compound	method	remark	work of separation [J/m²]
Re(0001)/CuAlO₂(011̄2) interface	ML-r²SCAN+rVV10	this method failed a lab check	1.62
Na(110)/LiF(110) interface	ML-r²SCAN+rVV10	this method failed a lab check	0.31
Ta(110)/VSi₂(112̄1) interface	ML-r²SCAN+rVV10	this method failed a lab check	4.49
Os(0001) on ZnO(11−20) (wurtzite structure)	ML-r²SCAN+rVV10	this method failed a lab check	1.80
In(101)/Y₂O₃(110) interface	ML-r²SCAN+rVV10	this method failed a lab check	0.88
NiAl(110)/Ti-terminated Ti₃SiC₂(0001) interface	ML-r²SCAN+rVV10	this method failed a lab check	4.15
Ca(111)/Al-terminated LiAlO₂(101) interface	ML-r²SCAN+rVV10	this method failed a lab check	1.94
Ti(0001)/La-terminated La₂SiO₅(010) interface	ML-r²SCAN+rVV10	this method failed a lab check	1.89
Pb(111)/KTaO₃(110) interface	ML-r²SCAN+rVV10	this method failed a lab check	0.39
Sr(111)/Re-terminated ReB₂(0001) interface	ML-r²SCAN+rVV10	this method failed a lab check	2.04
Cr(110)/Ni₂B(112) interface	ML-r²SCAN+rVV10	this method failed a lab check	4.43
Pt(001)/WO₃(1̄01) interface	ML-r²SCAN+rVV10	this method failed a lab check	0.58
Re(0001)/TaC(110) interface	ML-r²SCAN+rVV10	this method failed a lab check	5.34
Mo(110)/MoSi₂(001) interface	ML-r²SCAN+rVV10	this method failed a lab check	4.75
Sr(111) on NiGe(210) (MnP structure)	ML-r²SCAN+rVV10	this method failed a lab check	2.11
Na(110)/KCl(001) interface	ML-r²SCAN+rVV10	this method failed a lab check	0.19
Pb(111)/Y₂O₃(110) interface	ML-r²SCAN+rVV10	this method failed a lab check	0.67
Mo(110)/TiSi(001) interface	ML-r²SCAN+rVV10	this method failed a lab check	4.13
CoAl(110) on CaCO3(10−14) (calcite structure)	ML-r²SCAN+rVV10	this method failed a lab check	0.62
Au(001)/Sr-terminated SrVO₃(001) interface	ML-r²SCAN+rVV10	this method failed a lab check	1.21
Al3Sc(111) on V-ended SrVO3(001) (cubic perovskite structure)	ML-r²SCAN+rVV10	this method failed a lab check	2.11
Ta(110)/RhSi(001) interface	ML-r²SCAN+rVV10	this method failed a lab check	4.32
La(111)/MoB(112) interface	ML-r²SCAN+rVV10	this method failed a lab check	3.19
Ru(0001)/Mo₂N(100) interface	ML-r²SCAN+rVV10	this method failed a lab check	4.32
Ni(111) on SrVO3(110) (cubic perovskite structure)	ML-r²SCAN+rVV10	this method failed a lab check	1.45
CuAu(101) on Hf-ended SrHfO3(101) (orthorhombic perovskite structure)	ML-r²SCAN+rVV10	this method failed a lab check	1.19
Pt(001)/graphite-structured C(0001) interface	ML-r²SCAN+rVV10	this method failed a lab check	0.61
Ta(110) on CdF2(111) (fluorite structure)	ML-r²SCAN+rVV10	this method failed a lab check	1.83
Cu(111)/VSi₂(112̄1) interface	ML-r²SCAN+rVV10	this method failed a lab check	3.13
K(110)/Mo₂N(001) interface	ML-r²SCAN+rVV10	this method failed a lab check	0.90
Pt₃Sn(111)/LiAlO₂(100) interface	ML-r²SCAN+rVV10	this method failed a lab check	0.60
Ru(0001)/WSi₂(110) interface	ML-r²SCAN+rVV10	this method failed a lab check	5.19